BeTiN2 (P3m1); ML-DFT (r2SCAN); electronic permittivity by r2SCAN 9.6
Ga2InTe3 (C2/m); ML-r²SCAN+rVV10; shear modulus 12.9 GPa
NaPrO2 (Ima2), hafnium on the praseodymium site; ML-DD-RSH-CAM (remark: further charges may be stable; 4f levels left out); transition level above valence band (0/-1) 6.07 eV
Pm-3m VIr3(111) on I-42m Ag2ZnSnS4(001); ML-r²SCAN+rVV10 (remark: this method failed a lab check); work of separation 1.73 J/m²
Ac4Bi6S5O10(001) (I4/mmm); ML-RPBE; adsorption energy of N by RPBE 1.94 eV
SrTe3 (Pmmn); ML-DFT (r2SCAN); plasma frequency 5.28 eV
CuPtO2 (I4122); ML-r²SCAN+U; hole mass 2.24 m_e
Ti with Pt in solid solution (700 K); ML-DFT (r2SCAN); free energy of segregation to grain boundaries -0.42 eV